ML estimates for known or invented materials:

(102)-oriented La2PdCu surface (P21/m) by ML-r2SCAN meta-GGA => surface energy 0.86 J m-2
amorphous TeO2-doped TiO2 (19 mol% TeO2) by ML-r2SCAN meta-GGA (remark: a learned potential made the glass) => zero-frequency dielectric constant 28.5